compound  theory  remark  CBM of the insulator relative to the semiconductor [eV]
Si$_{0.7}$Zn$_{0.3}$O$_{1.24}$N$_{0.31}$ deposited on 4H-SiC  ML-r2SCAN with hybrid band edges  a learned potential made the glass; this method failed a lab check  1.30